Surrogate-model predictions

We ran ML-estimated r2SCAN+rVV10 on cubic PdSb₂(111) on trigonal Sc₂C(0001) and found that its work of separation is 2.59 J/m².
We ran ML-estimated r2SCAN+rVV10 on Fm-3m KI(110) on Cmc21 ZrGeTe4(010) and found that its work of separation is 0.16 J/m².
We ran ML-estimated r2SCAN+rVV10 on P-4m2 Ga2AsP(001) [zincblende (100)] on F-43m GaP(110) and found that its work of separation is 1.19 J/m².
When monoclinic Nb₂Se(001) on tetragonal ScVO₄(101) is calculated with ML-estimated r2SCAN+rVV10 (remark: this method failed a lab check: work of separation), the work of separation is 1.01 J/m².
We ran ML-estimated r2SCAN+rVV10 on Pt3Sn(111) on VSi2(0001) (C40 structure) (remark: this method has passed no lab check, and failed one on pairs that react) and found that its work of separation is 3.69 J/m².
We ran ML-estimated r2SCAN+rVV10 on tetragonal NbAs(001) on cubic CoSi(100) and found that its work of separation is 4.15 J/m².
When rhombohedral KLaS₂(101̄4) on hexagonal BaAgP(101̄0) is calculated with ML-estimated r2SCAN+rVV10, the work of separation is 0.82 J/m².
We ran ML-estimated r2SCAN+rVV10 on orthorhombic TaB(010) on tetragonal Nb₃Si(100) and found that its work of separation is 4.81 J/m².
When cubic Ta(100) on orthorhombic Ba₂ZnAs₂(010) is calculated with ML-estimated r2SCAN+rVV10 (remark: this method failed a lab check: work of separation), the work of separation is 1.98 J/m².
When I41/amd YSi2(101) on R3m NiS(11-20) is calculated with ML-estimated r2SCAN+rVV10, the work of separation is 2.27 J/m².
When cubic Co₂MnGe(110) on monoclinic TaAs₂(201̄) is calculated with ML-estimated r2SCAN+rVV10, the work of separation is 2.71 J/m².
We ran ML-estimated r2SCAN+rVV10 on Pm-3m LaPb3(100) on R-3c LaCuO3(01-12) and found that its work of separation is 4.36 J/m².